These calculated values have been blurred a little, so none is exact

Crystal & Case & Functional & Defect-pair binding energy for Ge_Si(0) + Pt_Si(+1) → Ge_Si–Pt_Si(+1) [eV] \\
\hline
silicon & one Pt atom in place of a host Si atom in the first coordination shell of Ge occupying one Si site & approximate HSE06 & -0.25 \\